ZrS₃ monolayer in contact with Sn (100) was studied in ML-r2SCAN+rVV10 with HSE06 band edges (remark: this method failed a lab check), where its Ec − EF at the interface equals 0.1 eV. Within ML-r2SCAN+rVV10, Pnnm OsP2(101) on Cmc21 Si2N2O(110), fit 2 (remark: this method failed a lab check) is found to have a work of separation (WoS) of 1.9 J/m^2.